* CoLu/amorphous HfO$_{2}$ stack: ML-r2SCAN (remark: a learned potential made the glass) unrelaxed work of adhesion 3.38 J m-2
* BaAl$_{4}$Zn$_{32}$Ge$_{12}$Au$_{3}$ in I4/mmm: ML-r2SCAN formation energy per atom -0.03 eV atom⁻¹
* Ba2TaN3 in C2/c, interstitial N: ML-HSE06 (remark: further charges may be stable) (1+/0) thermodynamic transition level above the valence band edge 0.93 eV
* CaFe2O4-type SrSc$_{2}$O$_{4}$, Sr-site Li (Li$_{Sr}$): ML-r2SCAN with HSE06 band edges (remark: further charges may be stable) (0/1−) thermodynamic transition level above the valence band edge 0.78 eV
* CaCo4Ga8 in I4/mmm: ML-r2SCAN Drude plasma energy ħΩ_p 3.51 eV
* Cl in Au at 900 K: ML-r2SCAN free energy of grain boundary segregation -0.50 eV
* BaSrRu$_{4}$O$_{16}$ in C2/m, Ru–Ba antisite pair, charge: 0: ML-r2SCAN energy required to interchange two atoms on nearby lattice sites 4.84 eV
* SiGe(110) covered by ZrC: ML-r2SCAN γ$_{int}$ 0.80 J m-2
* La3N4 in P4/mnc: ML-r2SCAN K$_{0}$ 100 GPa
* AcWN3 in R3c, at 300 K: ML-r2SCAN lattice contribution to thermal conductivity in the isotopically pure limit 8.0 W/(m K)
* IrLu/amorphous ZrO$_{2}$ stack, with 2 O/nm² at the interface: ML-r2SCAN (remark: a learned potential made the glass; this method failed a lab check) eWF 3.67 eV
* Cd2AlTe3 in Cmc21, interstitial Cd: ML-HSE06 (remark: further charges may be stable) (1+/0) thermodynamic transition level above the valence band edge 1.03 eV
* Ba$_{3}$NF$_{3}$ in P2$_{1}$/m, N-site C (C$_{N}$): ML-HSE06 (remark: further charges may be stable) (1+/0) thermodynamic transition level above the valence band edge 0.96 eV
* Ba2WRe2O12 in C2/c, neutral O vacancy, O-rich: ML-r2SCAN formation energy 3.86 eV
* c-BN(110) covered by YPt$_{2}$: ML-r2SCAN with HSE06 band edges (remark: this method failed a lab check) Φ$_{Bn}$ 2.53 eV
* Sc$_{6}$Cu$_{17}$Zn$_{7}$ in Fm$\bar{3}$m, neutral vacancy on the Cu sublattice (V$_{Cu}$), Cu-rich: ML-r2SCAN formation energy 0.72 eV